Sr₄YTaFe₉Ag (Cmm2) by ML-DFT (r2SCAN) → interband ε2 (3 eV) 11.1